Predictions of a model fitted to DFT (not simulated directly).

We ran ML-r²SCAN on amorphous HfO2 covered by AlPb (remark: a learned potential made the glass) and found that its work per unit area to separate the interface without relaxation is 1.13 J m-2.

When Mg3Al2Fe3Sn7Mo4 in No. 164 is calculated with ML-r²SCAN, the elastic shear modulus is 62 GPa.

We ran ML-HSE06 on Ba7CaBe4Ti7O26 in No. 8 and found that its estimated band-gap energy is 3.84 eV.

We ran ML-r2SCAN on a learned potential's paths on migration of the oxygen vacancy in Gd3Sc5O12 in No. 230 (ion charge: -2, path: the easiest) and found that its diffusion barrier is 0.48 eV.